Properties predicted by machine learning for possibly hypothetical materials (not simulated directly)

compound & symmetry & functional & result \\
\hline
ordered CrAgSn$_9$Te$_{0.5}$S$_{19.5}$ & Imma, No. 74 & ML-DFT (r2SCAN) & estimated band gap 0.58 eV \\
F in Al at 750 K & - & ML-DFT (r2SCAN) & grain-boundary segregation free energy ΔG$_{seg}$ -0.73 eV \\